Output of a DFT surrogate for real and hypothetical materials:

With ML-r²SCAN+rVV10 with HSE06 band edges, we obtain for F-43m AlP(100) on F-43m InAs(100) a hole barrier from AlP into InAs of -0.93 eV. With ML-r²SCAN+rVV10 with HSE06 band edges, we obtain for a cubic CeO<sub>2</sub> (111)/hexagonal YInO<sub>3</sub> (11-20) stack a hole barrier from CeO<sub>2</sub> into YInO<sub>3</sub> of -0.17 eV. Calculations on Pnma SrSnO3(010) on P63/mmc MoSe2(0001) with ML-r²SCAN+rVV10 with HSE06 band edges yield a hole barrier from SrSnO<sub>3</sub> into MoSe<sub>2</sub> of -1.27 eV. With ML-r²SCAN+rVV10 with HSE06 band edges, we obtain for an orthorhombic GdScO<sub>3</sub> (100)/cubic InP (110) stack (remark: 4f levels left out) a hole barrier from GdScO<sub>3</sub> into InP of -2.33 eV. Calculations on a monoclinic LuNbO<sub>4</sub> (010)/cubic ScN (100) stack with ML-r²SCAN+rVV10 with HSE06 band edges yield a hole barrier from LuNbO<sub>4</sub> into ScN of -3.68 eV. With ML-r²SCAN+rVV10 with HSE06 band edges, we obtain for an orthorhombic Ca<sub>2</sub>SiO<sub>4</sub> (100)/cubic SnTe (110) stack a hole barrier from Ca<sub>2</sub>SiO<sub>4</sub> into SnTe of -3.31 eV. Calculations on a rhombohedral MgTiO<sub>3</sub> (10-14)/monoclinic HfS<sub>3</sub> (001) stack with ML-r²SCAN+rVV10 with HSE06 band edges yield a hole barrier from MgTiO<sub>3</sub> into HfS<sub>3</sub> of -1.47 eV. With ML-r²SCAN+rVV10 with HSE06 band edges, we obtain for a cubic SrF<sub>2</sub> (110)/monoclinic Al<sub>2</sub>O<sub>3</sub> (100) stack a hole barrier from SrF<sub>2</sub> into Al<sub>2</sub>O<sub>3</sub> of -2.48 eV. With ML-r²SCAN+rVV10 with HSE06 band edges, we obtain for a rhombohedral BaTiO<sub>3</sub> (11-20)/trigonal ZrS<sub>2</sub> (0001) stack a hole barrier from BaTiO<sub>3</sub> into ZrS<sub>2</sub> of -0.36 eV. With ML-r²SCAN+rVV10 with HSE06 band edges, we obtain for Fm-3m LiBr(110) on P-3m1 SrMg2Bi2(0001), fit 2 a hole barrier from LiBr into SrMg<sub>2</sub>Bi<sub>2</sub> of -4.07 eV. Calculations on a cubic InP (100)/cubic BP (110) stack with ML-r²SCAN+rVV10 with HSE06 band edges yield a hole barrier from InP into BP of -0.17 eV. Calculations on a tetragonal ZrSiO<sub>4</sub> (110)/rhombohedral CsICl<sub>2</sub> (01-12) stack with ML-r²SCAN+rVV10 with HSE06 band edges yield a hole barrier from ZrSiO<sub>4</sub> into CsICl<sub>2</sub> of -1.88 eV. Calculations on an orthorhombic BaTiO<sub>3</sub> (010)/cubic BAs (110) stack with ML-r²SCAN+rVV10 with HSE06 band edges yield a hole barrier from BaTiO<sub>3</sub> into BAs of -3.37 eV. Calculations on a tetragonal BaSe<sub>3</sub> (001)/cubic Si (111) stack with ML-r²SCAN+rVV10 with HSE06 band edges yield a hole barrier from BaSe<sub>3</sub> into Si of -0.69 eV. With ML-r²SCAN+rVV10 with HSE06 band edges, we obtain for Fm-3m BaO(100) on I-42m Cu2HgGeS4(001) a hole barrier from BaO into Cu<sub>2</sub>HgGeS<sub>4</sub> of -0.73 eV. With ML-r²SCAN+rVV10 with HSE06 band edges, we obtain for a monoclinic MgWO<sub>4</sub> (110)/trigonal CaI<sub>2</sub> (0001) stack a hole barrier from MgWO<sub>4</sub> into CaI<sub>2</sub> of -2.02 eV. Calculations on an orthorhombic Ca<sub>2</sub>SiO<sub>4</sub> (010)/trigonal Si<sub>3</sub>N<sub>4</sub> (10-10) stack with ML-r²SCAN+rVV10 with HSE06 band edges yield a hole barrier from Ca<sub>2</sub>SiO<sub>4</sub> into Si<sub>3</sub>N<sub>4</sub> of -1.40 eV. With ML-r²SCAN+rVV10 with HSE06 band edges, we obtain for a rhombohedral LaAlO<sub>3</sub> (01-12)/orthorhombic BiNbO<sub>4</sub> (110) stack a hole barrier from LaAlO<sub>3</sub> into BiNbO<sub>4</sub> of 0.83 eV. Calculations on P63mc PbI2(0001) [4H polytype] on F-43m CdS(110) with ML-r²SCAN+rVV10 with HSE06 band edges yield a hole barrier from PbI<sub>2</sub> into CdS of -0.13 eV. With ML-r²SCAN+rVV10 with HSE06 band edges, we obtain for an orthorhombic K<sub>2</sub>Se<sub>3</sub> (110)/orthorhombic Au<sub>2</sub>O<sub>3</sub> (010) stack a hole barrier from K<sub>2</sub>Se<sub>3</sub> into Au<sub>2</sub>O<sub>3</sub> of 0.45 eV. With ML-r²SCAN+rVV10 with HSE06 band edges, we obtain for a cubic CdS (110)/rhombohedral CuGaO<sub>2</sub> (11-20) stack a hole barrier from CdS into CuGaO<sub>2</sub> of -0.69 eV. With ML-r²SCAN+rVV10 with HSE06 band edges, we obtain for a tetragonal CaWO<sub>4</sub> (001)/rhombohedral BaSiF<sub>6</sub> (11-20) stack a hole barrier from CaWO<sub>4</sub> into BaSiF<sub>6</sub> of 2.04 eV. Calculations on a cubic LiBr (110)/tetragonal BaCu<sub>2</sub>O<sub>2</sub> (001) stack with ML-r²SCAN+rVV10 with HSE06 band edges yield a hole barrier from LiBr into BaCu<sub>2</sub>O<sub>2</sub> of -1.93 eV. Calculations on a monoclinic PbTi<sub>3</sub>O<sub>7</sub> (100)/cubic BaS (100) stack with ML-r²SCAN+rVV10 with HSE06 band edges yield a hole barrier from PbTi<sub>3</sub>O<sub>7</sub> into BaS of -0.90 eV. Calculations on a cubic La<sub>2</sub>Hf<sub>2</sub>O<sub>7</sub> (110)/hexagonal Ca<sub>5</sub>P<sub>3</sub>O<sub>12</sub>F (11-20) stack with ML-r²SCAN+rVV10 with HSE06 band edges yield a hole barrier from La<sub>2</sub>Hf<sub>2</sub>O<sub>7</sub> into Ca<sub>5</sub>P<sub>3</sub>O<sub>12</sub>F of 0.77 eV. With ML-r²SCAN+rVV10 with HSE06 band edges, we obtain for Fd-3m Si(110) on P213 TiOS(110) a hole barrier from Si into TiOS of 1.41 eV. With ML-r²SCAN+rVV10 with HSE06 band edges, we obtain for a cubic ZnTe (110)/Y<sub>2</sub>Se<sub>3</sub> (110) (Ia-3) stack a hole barrier from ZnTe into Y<sub>2</sub>Se<sub>3</sub> of 0.90 eV. Calculations on P-3m1 SrZn2P2(0001) on P42/nmc ZrO2(101) with ML-r²SCAN+rVV10 with HSE06 band edges yield a hole barrier from SrZn<sub>2</sub>P<sub>2</sub> into ZrO<sub>2</sub> of 3.79 eV. With ML-r²SCAN+rVV10 with HSE06 band edges, we obtain for a cubic GeTe (100)/cubic ZnSe (110) stack a hole barrier from GeTe into ZnSe of 1.45 eV. With ML-r²SCAN+rVV10 with HSE06 band edges, we obtain for Fd-3m CoCr2O4(111) on P63mc ZnO(10-10) a hole barrier from CoCr<sub>2</sub>O<sub>4</sub> into ZnO of 0.70 eV. Calculations on R-3m KDyS2(10-14) on Cmc21 Ag2GeS3(110) with ML-r²SCAN+rVV10 with HSE06 band edges (remark: 4f levels left out) yield a hole barrier from KDyS<sub>2</sub> into Ag<sub>2</sub>GeS<sub>3</sub> of -0.54 eV. With ML-r²SCAN+rVV10 with HSE06 band edges, we obtain for a hexagonal CdS (11-20)/orthorhombic Ca<sub>2</sub>Ge (100) stack a hole barrier from CdS into Ca<sub>2</sub>Ge of -2.02 eV.